According to ML-r2SCAN+U, K3MnO3 [P-1] has a hole mass of 24.2 m₀.
According to ML-r2SCAN+rVV10, C8H7CoN3O2S2 [P-1] has a hole mass of 11.5 m₀.
According to ML-r2SCAN+rVV10, averaged at 300 K, ordered Hg0.25Cd0.75S [I-42m] has an average hole effective mass of 0.88 m₀.
According to ML-r2SCAN+rVV10, TlSrTeBr [R3m] has a hole mass of 0.71 m₀.
At the ML-r2SCAN level, CaPbO3 [Cmcm] shows a hole mass of 2.55 m₀.
At the ML-r2SCAN level, ScGa2AlTe6 [C2/c] shows a hole mass of 0.58 m₀.
According to ML-r2SCAN+rVV10, palladium(II) fluoride (PdF2) [C2/m] has a hole mass of 2.43 m₀.
According to ML-r2SCAN, Rb3GdSc2O6 [P42mc] has a hole mass of 2.36 m₀.
At the ML-r2SCAN+U+rVV10 level, MgMn3Cl8 [R-3m] shows a hole mass of 3.7 m₀.
At the ML-r2SCAN+rVV10 level, BeNiHfS4 [P4122] shows a hole mass of 1.16 m₀.
At the ML-r2SCAN+rVV10 level, Cs2Cd2Se2S [C2/m] shows a hole mass of 1.32 m₀.
At the ML-r2SCAN level, barium samarium niobate (Ba2SmNbO6) [Fm-3m] shows a hole mass of 2.30 m₀.
At the ML-r2SCAN+U level, CdInTiF6 [Cc] shows a hole mass of 15.6 m₀.
According to ML-r2SCAN+rVV10, SrAgSnBrO3 [P-1] has a hole mass of 2.06 m₀.
According to ML-r2SCAN, Cs2AgBiF6 [Fm-3m] has a hole mass of 0.92 m₀.
According to ML-r2SCAN+rVV10, Rb2CeYS4 [P2/m] has a hole mass of 40 m₀.
At the ML-r2SCAN+U level, Sr2Co2ReTcO12 [Cm] shows a hole mass of 6.0 m₀.
According to ML-r2SCAN+rVV10, Fr2LiEr7B7H45 [P3] has a hole mass of 3.9 m₀.
According to ML-r2SCAN+U, MnPt2Ti3(PO4)6 [P1] has a hole mass of 22.4 m₀.
At the ML-r2SCAN level, clinokurchatovite CaMgB2O5 shows a hole mass of 7.5 m₀.
At the ML-r2SCAN level, Ba2WO5 [Pnma] shows a hole mass of 5.3 m₀.
According to ML-r2SCAN+rVV10, RbLiThS3 [Cmcm] has a hole mass of 2.24 m₀.
At the ML-r2SCAN+rVV10 level, K2LiAgBi2Cl10 [C2] shows a hole mass of 5.8 m₀.
According to ML-r2SCAN, ordered Ba0.5Ca0.5SeO4 [R-3] has a hole mass of 5.9 m₀.